Surrogate-model predictions

* I4/mmm Y2BiO2(001) on Fm-3m Th(110): ML-r²SCAN+rVV10 work per unit area to separate the interface into two free surfaces 2.29 J/m^2
* Cmcm ScSi(111) on P-3m1 TiTe2(0001): ML-r²SCAN+rVV10 work per unit area to separate the interface into two free surfaces 0.84 J/m^2